Estimates, from a fitted model

For each compound: ML-estimated enthalpy of formation [eV/atom]; ML-estimated highest phonon frequency [cm⁻¹]
BiS0.74Te0.26I, -0.36 272
Rb2Si4O9, -2.99 1131
Zr2Hf, -0.05 150
Fe3Dy4O10, -2.97 640
HgBa3Ge2O8, -2.39 801
Sn2FeHfCs4Cl18, -1.76 348
Ti0.98Zr0.02O2, -3.27 826
Pr5Sn3, -0.79 157
Cr6Ni6C, -0.08 476
CdH6O7S (space group Cc, #9), -1.26 3333
SnAg2NiSe4, -0.28 247
SiIN, -0.83 1201
Ge9S11, -0.35 370
Ge2Au, 0.01 217
CaNaN, -0.53 433
HgH2, 0.26 1646
NaHSe (sodium hydroselenide) (space group P4/nmm, #129), -0.70 2310
Sn0.95Y0.05O2 (space group P4_2/mnm, #136), -2.08 784
VGe, -0.34 337
Mg17Y2, -0.08 293
OPSe, -0.95 1033
CdHo, -0.40 118
TePO4 (space group P4_2/mnm, #136), -1.82 1063
Bi2Zn3, -0.02 181
GaF5, -1.93 730